Surrogate-model predictions

Within surrogate r2SCAN+rVV10, cubic SrTl(111)/trigonal SiO2(01-11) (remark: this method failed a lab check: work of separation) is found to have a work of separation of 1.73 J/m^2.